Machine-learning estimates, not calculations

surrogate r2SCAN+rVV10 predicts that a Cu(111)/Ir(110) junction has a work of separation of 4.3 J/m².
surrogate r2SCAN+rVV10 predicts that a hexagonal La(0001)/Ba3As2O8(0001) junction (remark: this method failed a lab check: work of separation) has a work of separation of 0.7 J/m².